Estimates, from a fitted model

For each compound: ML-estimated band gap [eV]; ML-estimated elastic modulus [GPa]; ML-estimated volume per atom [Å³]; ML-estimated zero-frequency dielectric constant; ML-estimated room-temperature thermal conductivity [W m⁻¹ K⁻¹]
CdEuSiSe₄ | 2.42 48 26.7 10.9 1.08
Zn2AgGaS4 | 2.81 76 20.5 8.5 2.34
Na₀.₀₂K₀.₉₈TbSe₄ | 1.69 46 27.4 11.6 1.15
Li₀.₇K₀.₃I | 5.78 21 32.8 8.9 0.83
NaLaAs₂O₇ | 4.93 90 13.89 10.7 1.75
Na₃Ga₃Ge₇S₂₀ | 3.21 40 23.0 8.8 1.37
Cu₂HgGeSe₂.₄S₁.₆ | 1.02 66 21.6 15.6 1.05
Al₁.₉₁₄Te₀.₇₄₄₆Mo₀.₂₁Se₀.₁₃₁₄ (#194) | 0.82 79 21.8 21.0 2.45
Rb₃Sm₃Co₂O₈ | 2.43 80 17.47 13.5 1.89
Nb₉Pb₁₂O₂₀F₂₉ (#87) | 3.84 63 15.02 36.8 1.07
La₁.₈₈Y₀.₁₂O₃ | 5.42 130 17.56 20.3 2.77
As₂Se₅Sr₂ | 1.53 46 27.2 20.1 0.80
K₀.₀₄Rb₀.₉₆SbO₂ | 2.97 34 21.0 8.9 1.35
RuSe₃F₃ | 1.56 41 18.95 8.2 1.61
C₀.₄N₁.₆SZr₂ | 2.41 210 14.36 20.9 10.0
TbP₆ | 0.75 90 20.0 13.9 4.26
Ag2Ga2GeS6 | 2.73 55 21.5 9.3 0.70
Na₀.₆₅K₀.₃₅Ag₂PS₄ (#121) | 2.88 40 21.9 9.4 0.461
CaDyAlO₄ | 6.16 230 11.68 15.4 3.32
Sr₂AlClO₃ | 5.57 140 15.01 12.4 2.86
MgSi₀.₇Ge₀.₃As₂ | 1.70 74 23.5 11.5 6.9
Nd₄Se₂.₇S₀.₃O₄ | 1.98 100 19.65 19.4 2.14
GaAs₀.₈N₀.₂ | 1.07 120 20.1 13.6 7.8
Zn₀.₈Mn₀.₂Te | 2.26 53 28.6 10.5 3.94
TlMgSbSe₃ | 1.37 36 27.2 34.6 0.50
WO₂.₇F₀.₃ | 3.31 170 12.92 55 4.86
P21/c Cs3Ta1.8V0.2FS11 | 1.82 21 28.3 8.3 0.71
Sr1.97Ca0.03NiWO6 | 3.18 170 12.23 17.0 2.93
CuPt₂S₃ | 0.81 100 17.53 15.4 6.4
Na₂CdGeS₄ | 2.93 33 23.9 9.0 1.52
Ga₀.₇₁In₀.₂₉P₀.₉₃Sb₀.₀₇ | 1.94 110 22.2 12.1 10.0
Lu₀.₅₁Dy₀.₄₉VO₄ | 3.63 140 13.19 11.0 6.6